| compound | symmetry | system | method | surface energy [J/m2] |
|---|---|---|---|---|
| (010)-oriented potassium aurate surface | Pmmm, no. 47 | - | ML-r2SCAN meta-GGA | 0.42 |
| Sc3AsSe3 | I4132 | (310) surface | ML-r2SCAN+rVV10 | 0.78 |
| (101̄1)-oriented Ag₃Mg₂Al surface | R32, no. 155 | - | ML-r2SCAN meta-GGA | 1.05 |
| (100)-oriented HfZnMo surface | Imma, no. 74 | - | ML-DFT (PBEsol) | 2.37 |
| ScHfN2 | P63/mmc | (0001) surface | ML-r2SCAN meta-GGA | 2.56 |
| (110)-oriented BeZnO₂ surface | Cmmm, no. 65 | - | ML-r2SCAN meta-GGA | 0.99 |
| (103)-oriented La₄Bi₂Te surface | I4/mmm, no. 139 | - | ML-r2SCAN meta-GGA | 0.71 |
| Tm2Hf2O7 | Fd-3m | (110) surface | ML-r2SCAN meta-GGA | 1.38 |
| (201)-oriented Ba₂AlGaC₂ surface | P2₁3, no. 198 | - | ML-r2SCAN meta-GGA | 0.58 |
| (101̄4)-oriented TcMnC₂ surface | R3̄m, no. 166 | - | ML-DFT (PBEsol) | 2.14 |
| (0001)-oriented ZnMgMnP₂ surface | P3m1, no. 156 | - | ML-r2SCAN meta-GGA | 0.62 |
| Ba2Bi5S4O7 | Fd-3m | (100) surface | ML-r2SCAN+rVV10 | 0.43 |